ordered HfGe1.5Si0.5 [Pmma, orthorhombic], neutral Hf vacancy, in the hafnium-rich limit | ML-r2SCAN meta-GGA | formation enthalpy 2.7 eV
CrVWO7 [P-1, triclinic], neutral W vacancy, in the tungsten-rich limit | ML-r2SCAN+U | formation enthalpy 11.6 eV
TbIrAl [P-62m, hexagonal], neutral Al vacancy, in the aluminum-rich limit | ML-r2SCAN meta-GGA | formation enthalpy 2.5 eV
Li3CaReN3 [R-3], neutral N vacancy, N-rich | ML-r2SCAN meta-GGA | formation enthalpy 3.3 eV
TiO2 [Fm-3m], neutral O vacancy, O-rich | ML-r2SCAN meta-GGA | formation enthalpy 4.4 eV
RbLaNb6O12 [P4_2mc, tetragonal], neutral O vacancy, in the oxygen-rich limit | ML-r2SCAN meta-GGA | formation enthalpy 5.7 eV
CaSc3C4 [P4/mmm, tetragonal], neutral Ca vacancy, in the calcium-rich limit | ML-r2SCAN meta-GGA | formation enthalpy 2.0 eV
ordered LiMgAlTe1.5Se1.5 [Cc, monoclinic], neutral Al vacancy, in the aluminum-rich limit | ML-r2SCAN meta-GGA | formation enthalpy 4.1 eV
BaCoOSe [Cmcm, orthorhombic], neutral Se vacancy, in the selenium-rich limit | ML-r2SCAN meta-GGA | formation enthalpy 3.8 eV
CaHf4As5 [R-3m], neutral As vacancy, As-rich | ML-r2SCAN meta-GGA | formation enthalpy 3.5 eV
Ba2NbMg [Fm-3m, cubic], neutral Mg vacancy, in the magnesium-rich limit | ML-r2SCAN meta-GGA | formation enthalpy 0.4 eV
Dy2WO2 [I4/mmm, tetragonal], neutral Dy vacancy, in the dysprosium-rich limit | ML-r2SCAN meta-GGA | formation enthalpy 4.1 eV
Ba2In2Cu2Ag3PS12 [P-42m], neutral Cu vacancy, Cu-rich | ML-r2SCAN meta-GGA | formation enthalpy 0.8 eV
InRhO3 [R-3c], neutral O vacancy, O-rich | ML-r2SCAN meta-GGA | formation enthalpy 3.5 eV
Sc2SiC [P63/mmc], neutral Si vacancy, Si-rich | ML-r2SCAN meta-GGA | formation enthalpy 1.3 eV
Nb3Se4 [C2/m], neutral Nb vacancy, Nb-rich | ML-r2SCAN meta-GGA | formation enthalpy 0.8 eV
magnesium orthosilicate [Pnma, orthorhombic], neutral Si vacancy, in the silicon-rich limit | ML-r2SCAN meta-GGA | formation enthalpy 13.8 eV
DyPd2As2 [I4/mmm, tetragonal], neutral Pd vacancy, in the palladium-rich limit | ML-r2SCAN meta-GGA | formation enthalpy 0.4 eV
ZrCr5N3 [P21/m], neutral Zr vacancy, Zr-rich | ML-r2SCAN meta-GGA | formation enthalpy 4.0 eV
La3Mg7Ru [P6_3/mmc, hexagonal], neutral Mg vacancy, in the magnesium-rich limit | ML-r2SCAN meta-GGA | formation enthalpy 0.9 eV
SrAl12ZnAg3P2 [P1], neutral P vacancy, P-rich | ML-r2SCAN meta-GGA | formation enthalpy 2.3 eV
Ag2MgGeO4 [Pc, monoclinic], neutral O vacancy, in the oxygen-rich limit | ML-HSE06 hybrid DFT | formation enthalpy 3.1 eV
Sc2Cu(SeO3)4 [P2_1/c, monoclinic], neutral O vacancy, in the oxygen-rich limit | ML-r2SCAN meta-GGA | formation enthalpy 2.4 eV
YCF7 [I4/mcm, tetragonal], neutral F vacancy, in the fluorine-rich limit | ML-r2SCAN meta-GGA | formation enthalpy 4.9 eV
NdAuGa3 [I4mm, tetragonal], neutral Au vacancy, in the gold-rich limit | ML-r2SCAN meta-GGA | formation enthalpy 1.5 eV
Ca3RuGe3 [Pnma], neutral Ge vacancy, Ge-rich | ML-r2SCAN meta-GGA | formation enthalpy 2.1 eV
ordered ZnGa2Se0.5S3.5 [P-42m, tetragonal], neutral S vacancy, in the sulfur-rich limit | ML-r2SCAN+rVV10 | formation enthalpy 2.7 eV
La6Zn3Sn2 [R-3m, rhombohedral], neutral La vacancy, in the lanthanum-rich limit | ML-r2SCAN+rVV10 | formation enthalpy 1.5 eV
HfScNbBPd5 [Pmma], neutral B vacancy, B-rich | ML-r2SCAN meta-GGA | formation enthalpy 0.7 eV
Mg4CuO5 [I4, tetragonal], neutral O vacancy, in the oxygen-rich limit | ML-r2SCAN meta-GGA | formation enthalpy 4.2 eV
scandium(III) selenide [R-3m, rhombohedral], neutral Se vacancy, in the selenium-rich limit | ML-r2SCAN meta-GGA | formation enthalpy 3.9 eV
KVO2(SO4)·H2O [P212121], neutral O vacancy, O-rich | ML-r2SCAN meta-GGA | formation enthalpy 1.5 eV